| Compound | Space group | Method | Predicted band gap [eV] |
|---|---|---|---|
| Sr3Ga2O6 | C2/c | ML-HSE06 | 4.40 |
| NbPTe3Se | P-1 | ML-HSE06 | 0.46 |
| Sr2MgP2 | Cmcm | ML-HSE06 | 1.80 |
| Al2Se4S | R3m | ML-GW (G₀W₀@HSE06) | 2.18 |
| Pt20Sn6Cu9Fe3V2 | Cc | ML-HSE06 | 0.00 |
| CuAg2MgBa2F14 | C2/c | ML-HSE06 | 2.03 |
| AlRbGeO4 | Pna21 | ML-G0W0 with spin-orbit coupling | 7.28 |
| CdAlSbS | Cc | ML-HSE06 | 1.64 |
| La2SrSn3Te6 | C2/m | ML-HSE06 | 1.43 |
| Sr2MnTiO6 | Pm-3m | ML-G0W0 with spin-orbit coupling | 2.44 |
| GaVO4H2 | C2/m | ML-HSE06 | 3.18 |
| ZrGeBiTe4 | Cm | ML-HSE06 | 0.05 |
| In4Al2Mg3As8 | P21 | ML-HSE06 | 1.55 |
| TcMo3Ga17O36 | P1 | ML-HSE06 | 1.95 |
| Mg5K5CsBr2F14 | I4mm | ML-HSE06 | 6.31 |
| Co5AlO8 | R-3m | ML-HSE06 | 3.28 |
| Zn2Mg2B2N | Imm2 | ML-HSE06 | 0.00 |
| Te44Se3S | P2 | ML-HSE06 | 0.64 |
| NiCu2RbF8 | P-1 | ML-HSE06 | 1.02 |
| Cd3SiP16PbAu4 | P21/c | ML-HSE06 | 1.05 |
| AuAg3TlCl2F9 | P3 | ML-HSE06 | 1.47 |
| ScCoSrO4 | Pnma | ML-DD-RSH-CAM with spin-orbit coupling | 4.46 |
| RhIrBa12S4I3Br3 | C2/m | ML-HSE06 | 0.12 |
| LiCl | Cmcm | ML-G0W0 with spin-orbit coupling | 9.43 |